Q: What does ML-r2SCAN with HSE06's shift give for amorphous Si–La–O–N (29.5 at.% Si, 6 at.% La, 57.4 at.% O and 7.1 at.% N) (remark: a learned potential made the glass; this method failed a lab check)?
A: The predicted Tauc gap is 5.9 eV.

Task: estimate the ML-r2SCAN with HSE06's shift result for amorphous AlAs (atomic ratio Al:As = 36:64) (remark: a learned potential made the glass; this method failed a lab check).
Answer: predicted Tauc gap 1.9 eV

Q: What does ML-r2SCAN with HSE06's shift give for amorphous SbSeS (atomic ratio Sb:Se:S = 21:42:37) (remark: a learned potential made the glass; this method failed a lab check)?
A: The predicted Tauc gap is 1.4 eV.

Task: estimate the ML-r2SCAN with HSE06's shift result for amorphous Zr–Hf–La–O (20.2 at.% Zr, 11.8 at.% Hf, 1.7 at.% La and 66.4 at.% O) (remark: a learned potential made the glass; this method failed a lab check).
Answer: predicted Tauc gap 5.2 eV

Task: estimate the ML-r2SCAN with HSE06's shift result for amorphous Si95Al5 oxynitride with 71% N (remark: a learned potential made the glass; this method failed a lab check).
Answer: predicted Tauc gap 4.9 eV

Task: estimate the ML-r2SCAN with HSE06's shift result for amorphous Si50La38B12 oxide (remark: a learned potential made the glass; this method failed a lab check).
Answer: predicted Tauc gap 6.4 eV

Q: What does ML-r2SCAN with HSE06's shift give for amorphous Ta51Sc49 oxide (remark: a learned potential made the glass; this method failed a lab check)?
A: The predicted Tauc gap is 4.9 eV.

Task: estimate the ML-r2SCAN with HSE06's shift result for amorphous InGeSi (atomic ratio In:Ge:Si = 54:33:13) (remark: a learned potential made the glass; this method failed a lab check).
Answer: predicted Tauc gap 0.4 eV